ML estimates for materials that may not exist

[ML-DFT-HSE06] As₂Cs₄KRb (C2): high-frequency relative permittivity = 6.02
[ML-DFT-r2SCAN] Au₂Fe₄V₃ (C2/m): estimated electronic band gap = 0.00 eV
[ML-r2SCAN with HSE06 band edges] lead titanium oxide (P4mm), Sn dopant on a Pb site, at the allowed chemical potentials that minimize its formation energy (remark: further charges may be stable): defect formation energy with E_F halfway between the VBM and CBM = 0.93 eV
[ML-HSE06 with spin–orbit coupling] GaAs0.875P0.125/Al0.0625Ga0.9375P0.875Sb0.125 on ZnSe(001) (remark: this method failed a lab check): valence band discontinuity ΔE_v (positive if higher in the first layer) = 0.07 eV
[ML-r2SCAN+rVV10] a-Te-Si-Nb (16 at.% Si and 7 at.% Nb, balance Te) (remark: a learned potential made the glass): density = 5.02 g cm⁻³
[ML-DFT-r2SCAN] BiHgO2I (P4mm), neutral O vacancy, O-rich: formation enthalpy = 2.32 eV
[ML-DFT-r2SCAN] amorphous lanthanum aluminum silicon oxide (La₀.₆₈Al₀.₂₁Si₀.₁₁O₁.₅₅₅) (remark: a learned potential made the glass): estimated band gap E_g including band-tail states = 4.09 eV
[ML-r2SCAN+rVV10] Cd2Zn5Cl12 (P1): elastic shear modulus = 7.8 GPa
[ML-DFT-r2SCAN] CaNi₂Sn (R3̄m), neutral Ni-site vacancy, Ni-rich chemical potentials: formation enthalpy = 0.49 eV
[ML-DFT-r2SCAN] Co₁₂N₃Pd₄ (I4/mmm): E_f = 0.01 eV/atom
[ML-DFT-r2SCAN] Mg₄MoPt₅ (I4₁/acd): intraband plasma frequency = 4.93 eV
[ML-DFT-HSE06] CuInMg₂Se₄ (Cm): estimated electronic band gap = 0.97 eV
[ML-DFT-r2SCAN] Y7Zr6ZnGaAg5 (Pm-3): intraband plasma frequency = 2.06 eV
[ML-DFT-r2SCAN] LaMnSi₂ (Cmcm): intraband plasma frequency = 1.87 eV
[ML-r2SCAN+rVV10 with HSE06 band edges] BaSO₄(001)–Sn(100) interface: n-type SBH = 4.18 eV
[ML-r2SCAN+rVV10 with HSE06 band edges] ZrSe₂ monolayer/Os(0001) (remark: this method failed a lab check): n-type SBH = 0.39 eV